Rough figures, taken from calculations and perturbed at random.

Approximate HSE06 segregation energy relative to bulk silicon for Al substituting for Si at the interface between GaP and the Si(001) substrate (at a coverage of 1.69 × 10¹⁴ atoms cm⁻²): -1.2 eV.
The segregation energy E_seg from the Si0.75Ge0.25 interior obtained with approximate r²SCAN for Cl_i at the Si/Si0.75Ge0.25(001) heterointerface (at a coverage of 1.66 × 10¹⁴ atoms cm⁻²) (remark: the alloy is an ordered stand-in) is -0.03 eV.
We report the approximate r²SCAN segregation energy relative to bulk silicon for In_Ge or In_Si at the Si0.5Ge0.5/Si(111) interface (at a coverage of 0.65 × 10¹⁴ atoms cm⁻²) (remark: the alloy is an ordered stand-in) as -0.14 eV.
What does approximate r²SCAN give for the segregation energy E_seg from the GaN interior of Te in place of N at the interface of AlN on GaN(0001) (2.85×10¹⁴ per cm²)? -0.02 eV.
When Bi substituting for Ge or Si at the interface between Si0.5Ge0.5 and the Ge(001) substrate (at a coverage of 1.55 × 10¹⁴ atoms cm⁻²) (remark: the alloy is an ordered stand-in) is treated with approximate HSE06, the segregation energy E_seg from the Si0.5Ge0.5 interior is about 0.06 eV.
Density functional theory with approximate r²SCAN puts the segregation energy E_seg from the Al0.25Ga0.75As interior for Zn in place of Al or Ga at the interface of Al0.25Ga0.75As on GaAs(001) (1.56×10¹⁴ per cm²) at about -0.04 eV.
Approximate r²SCAN puts the segregation energy E_seg from the In0.5Ga0.5P interior for In0.5Al0.5P on (001) In0.5Ga0.5P with As substitution for P at the interface (at a coverage of 0.78 × 10¹⁴ atoms cm⁻²) at 0.00 eV.
The approximate r²SCAN prediction for the segregation energy E_seg from the Si0.75Ge0.25 interior of O_i at the Si/Si0.75Ge0.25(001) heterointerface (at a coverage of 1.66 × 10¹⁴ atoms cm⁻²) (remark: the alloy is an ordered stand-in; a nearly equal site gives another shift) is about 0.01 eV.
Q: What is the approximate r²SCAN segregation energy E_seg from the Si0.25Ge0.75 interior for N substituting for Ge or Si at the interface of Ge grown on Si0.25Ge0.75(001) (at a coverage of 0.79 × 10¹⁴ atoms cm⁻²) (remark: another sort of site lies lower; the alloy is an ordered stand-in)? A: about 0.0 eV.
The entry for Sn incorporated on Ge or Si sites at the boundary between the Ge layer and the underlying Si(110) (at a coverage of 1.59 × 10¹⁴ atoms cm⁻²) records the approximate r²SCAN segregation energy relative to bulk germanium as 0.0 eV.
The approximate r²SCAN functional places the segregation energy relative to bulk germanium for the GaAs/Ge(110) heterojunction with O incorporated interstitially at the interface (at a coverage of 1.46 × 10¹⁴ atoms cm⁻²) at -0.10 eV.
The approximate r²SCAN data give the segregation energy relative to bulk silicon for gallium occupying germanium or silicon sites at the interface of silicon grown on (001)-oriented Si0.75Ge0.25 (at a coverage of 1.66 × 10¹⁴ atoms cm⁻²) (remark: the alloy is an ordered stand-in) as about -0.2 eV.
Approximate HSE06 | O as an interstitial at the interface of Si0.5Ge0.5 on Ge(001) (1.55×10¹⁴ per cm²) (remark: the alloy is an ordered stand-in) | segregation energy E_seg from the Si0.5Ge0.5 interior | about -0.01 eV
For the segregation energy relative to bulk silicon of Pb_Ge or Pb_Si at the Si0.75Ge0.25/Si(001) interface (at a coverage of 1.69 × 10¹⁴ atoms cm⁻²) (remark: the alloy is an ordered stand-in), approximate r²SCAN yields about -0.1 eV.
In the approximate r²SCAN description of Mg incorporated on Al or Ga sites at the Al0.25Ga0.75N/GaN(0001) heterojunction interface (at a coverage of 2.85 × 10¹⁴ atoms cm⁻²), the segregation energy E_seg from the Al0.25Ga0.75N interior is -0.10 eV.
Based on approximate HSE06, the segregation energy E_seg from the InP interior for Zn incorporated on Ga or In sites at the In0.5Ga0.5As/InP(001) heterojunction interface (at a coverage of 1.43 × 10¹⁴ atoms cm⁻²) is estimated at about -0.3 eV.
Within approximate HSE06, the segregation energy relative to bulk silicon for C in place of Ge or Si at the interface of Ge on Si(111) (1.95×10¹⁴ per cm²) comes to -0.1 eV.
For Na as an interstitial at the interface of Si0.5Ge0.5 on Si(111) (1.95×10¹⁴ per cm²) (remark: the alloy is an ordered stand-in), the approximate HSE06 segregation energy E_seg from the Si0.5Ge0.5 interior is -0.1 eV.
